# Predictions of a model fitted to DFT for known or invented materials (not first-principles results)

ML-HSE06 + SOC gives the junction between Al0.6875Ga0.3125As0.875P0.125 and InP grown on Ge0.9Sn0.1(001) (remark: this method failed a lab check) a hole barrier from the first layer into the second of 0.07 eV.
ML-r2SCAN+rVV10 with HSE06 band edges gives cubic SrTl(110) on orthorhombic PbZrO3(001) (remark: this method failed a lab check) an electron barrier of 0.15 eV.
ML-r2SCAN+rVV10 predicts that non-crystalline (La2O3)0.299(TiO2)0.377(GeO2)0.325 (remark: a learned potential made the glass) has a Young's modulus of 85 GPa.
ML-r²SCAN predicts that Ce2Zr2AlTe2N5 (P21/m) has a predicted band gap of 0.37 eV.
ML-r²SCAN predicts that V_Pr^{0} in tetragonal praseodymium disilicate (Pr2Si2O7) (P41212) (Pr-rich) has a defect formation energy of 14.84 eV.
ML-r2SCAN+rVV10 with HSE06 band edges gives Gd on Mg's site in MgCdTe2 (Pmn21) (in the growth that favours it most) (remark: further charges may be stable) a formation energy with Fermi level in mid gap of 0.76 eV.
ML-r2SCAN+rVV10 with HSE06 band edges predicts that Fm-3m Pt(100) on R-3m RbLaSe2(0001) (remark: this method failed a lab check) has an electron barrier of 2.71 eV.
ML-HSE06 gives rhombohedral Y3Dy5Ac6Sb3As9 (R-3m) (remark: 4f levels left out) a predicted band gap of 0.00 eV.